# A fitted model's guesses for real and hypothetical materials

We ran ML-r2SCAN on Sr4Nb2TeO12 [R3m] and found that its I_IR of the strongest band is 3484 km/mol. When Ca3AuBiSe7 [P63] is calculated with ML-r2SCAN, the largest longitudinal piezoelectric voltage constant is 121 mV m/N. When Ba3MnU2S9 [P-3m1, #164] is calculated with ML-r²SCAN+rVV10, the phonon free energy at 200 K is 1 meV per atom. When chalcopyrite AgAlTe2 is calculated with ML-r²SCAN+rVV10 and r²SCAN, the stiffness matrix element C44 is 22 GPa. We ran ML-r2SCAN on Ca6NiN5 [P63/mcm] and found that its stiffness matrix element C33 is 154 GPa. When CaBi2HfO6 [R3, #146] is calculated with ML-r2SCAN, the electron effective mass along c is 0.8 m_e. When Cs2CaCdSb2 [Ibam, #72] is calculated with ML-r²SCAN with spin–orbit coupling, the linear spin-splitting coefficient of the conduction band is 0.000 eV Å. We ran ML-r²SCAN+U on SmTiSbO6 [P312, #149] (remark: 4f levels left out) and found that its estimated V(∂E_g^dir/∂V) is -2.3 eV.